Machine-learning estimates, not calculations

At the ML-r2SCAN+rVV10 level, Sc(0001) on Si-ended Mo5Si3(110) (W5Si3 structure) (remark: this method has passed no lab check, and failed one on pairs that react) shows an interface separation energy of 3.59 J/m².

At the ML-r2SCAN+rVV10 level, CuAu(001) (P4/mmm) on NiS(11-20) (R3m) shows a work of separation per unit area of 2.32 J/m².

At the ML-r2SCAN+rVV10 level, Al(110) (Fm-3m) on Pd(110) (Fm-3m) shows a work of separation per unit area of 5.9 J/m².

At the ML-r2SCAN+rVV10 level, NiSb2(101) (Pnnm) on TmTl(111) (Pm-3m) shows a work of separation per unit area of 2.03 J/m².

At the ML-r2SCAN+rVV10 level, ScRh3(100) (Pm-3m) on CuAl2(211) (I4/mcm) shows a work of separation per unit area of 5.03 J/m².

According to ML-r2SCAN+rVV10, Fe(111) (Im-3m) on Zr3Al3C5(0001) (P6_3/mmc) has a work of separation per unit area of 2.82 J/m².

According to ML-r2SCAN+rVV10, NiS(11-20) (R3m) on YSi2(10-11) (P6/mmm) has a work of separation per unit area of 1.96 J/m².

According to ML-r2SCAN+rVV10, Cr3C2(100) (Pnma) on SrTiO3(100) (Pm-3m) (remark: this method failed a lab check: work of separation) has a work of separation per unit area of 2.71 J/m².

According to ML-r2SCAN+rVV10, IrO2(110) (P4_2/mnm) on Cu3Au(111) (Pm-3m) has a work of separation per unit area of 2.08 J/m².

At the ML-r2SCAN+rVV10 level, P63/mmc Zr3Al3C5(0001) on R-3m Bi(0001) shows a work of separation per unit area of 1.05 J/m².

At the ML-r2SCAN+rVV10 level, I41md NbP(001) on P-6m2 NbN(10-10) shows a work of separation per unit area of 3.9 J/m².

At the ML-r2SCAN+rVV10 level, Ir2Si(010) (Pnma) on LaPt2(100) (Fd-3m) shows a work of separation per unit area of 3.28 J/m².